{"compound": "C4H12Br4CuN2", "space_group": "C2/c", "method": "ML-HSE06", "predicted band gap [eV]": 2.13}
{"compound": "Mg3Sr2Sb3", "space_group": "P63/mcm", "method": "ML-HSE06", "predicted band gap [eV]": 0.00}